# Values estimated by a neural network for known or invented materials

The (110) surface of Fe3Cr5O12 [#230] was studied in an ML model of the study of adsorption in HSE06+D4 (starting from r2SCAN's structures), where its adsorption energy E_ads of CH3 calculated using HSE06 with the D4 dispersion correction equals -0.36 eV.
ScNi2 on Cd2SeTe(001) was studied in ML-r2SCAN meta-GGA, where its interfacial energy σ equals 0.06 J m-2.
Within ML-r2SCAN meta-GGA, a Ni2P/InAlP2(110) stack is found to have an interfacial energy σ of 0.92 J m-2.
monolayer ZrS2 on Bi(01-12) was studied in ML-r2SCAN+rVV10, where its unrelaxed work of separation W_sep equals 0.38 J m-2.